At the ML-r2SCAN+rVV10 level, Ge(BF4)2 (C2) shows a mh of 4.9 m_e.
According to ML-r2SCAN+rVV10, Rb2CaSnCl6 (Fm-3m, #225) has a mh of 1.38 m_e.
According to ML-r2SCAN+rVV10, averaged at 300 K, CaSnO3 (Pm-3m) has a mean hole effective mass mh* of 1.64 m_e.
According to ML-r2SCAN+rVV10, (H3O)ClO4 (P21/c, #14) has a mh of 12.6 m_e.
According to ML-r2SCAN+rVV10, Sr2RuC18H18Br6 (P-1) has a mh of 7.2 m_e.
According to ML-r2SCAN+rVV10, BiAsO3 (R-3) has a mh of 1.44 m_e.
At the ML-r2SCAN+rVV10 level, Te16H16IN3S4 (P-1, #2) shows a mh of 1.51 m_e.
According to ML-r2SCAN, without spin-orbit coupling, averaged at 300 K, over all directions, MgTe3 (P-421m, #113) has a mean hole effective mass mh* of 0.90 m_e.
At the ML-r²SCAN level, Mg2NF (R-3m, #166) shows a mh of 2.04 m_e.
At the ML-r²SCAN level, Na3PO3Se (R3c, #161) shows a mh of 9.7 m_e.
At the ML-r2SCAN+rVV10 level, C20H32Ag2La6O6P2 (P-1, #2) shows a mh of 5.3 m_e.
According to ML-r2SCAN+U, Tl3Zn2MnF9 (P-3m1, #164) has a mh of 4.3 m_e.
According to ML-r²SCAN, KNa3Au2P2 (P1, #1) has a mh of 0.82 m_e.
According to ML-r²SCAN, NaSr3SbO6 (R-3c, #167) has a mh of 4.1 m_e.
According to ML-r2SCAN+rVV10, MgCdGe2As4 (I-4, #82) has a mh of 0.35 m_e.
According to ML-r2SCAN+U, CoMnIO6 (P-31c) has a mh of 10.3 m_e.
According to ML-r²SCAN, ZnTaO3F (P-1, #2) has a mh of 4.0 m_e.
According to ML-r2SCAN+rVV10, averaged at 300 K, ordered Ba0.5Ca0.5F2 (I41/amd, #141) has a mean hole effective mass mh* of 3.9 m_e.
According to ML-r²SCAN, ReAlGe (Cc, #9) has a mh of 0.47 m_e.
At the ML-r2SCAN+rVV10 level, Ra2ZrSe4 (I4/mmm, #139) shows a mh of 0.91 m_e.
At the ML-r2SCAN+U level, ZnV2(SbO4)2(OH)2 (P-1) shows a mh of 4.7 m_e.
At the ML-r²SCAN level, Na2NiScO4 (P-1) shows a mh of 2.79 m_e.
According to ML-r²SCAN, NaLiBe3O4 (P-1, #2) has a mh of 3.4 m_e.
According to ML-r2SCAN+rVV10, C2H2CuN3 (P-4, #81) has a mh of 4.1 m_e.
According to ML-r²SCAN, BaCa3B2SeO9 (R-3, #148) has a mh of 5.8 m_e.
According to ML-r2SCAN+U, BaIn2Cr2TiO9 (Cmmm, #65) has a mh of 4.7 m_e.
According to ML-r²SCAN, Sm3BeAlO7 (P63, #173) has a mh of 2.49 m_e.
According to ML-r²SCAN, Bi4As2O11 (C2) has a mh of 3.7 m_e.
According to ML-r2SCAN+U, CeCrSnO6 (P-31c, #163) has a mh of 4.0 m_e.
At the ML-r²SCAN level, MgIrF6 (P-1, #2) shows a mh of 14.6 m_e.
According to ML-r²SCAN, Cs2EuIO6 (Fm-3m, #225) has a mh of 3.3 m_e.
According to ML-r²SCAN, KSb3O5 (P21/c, #14) has a mh of 2.35 m_e.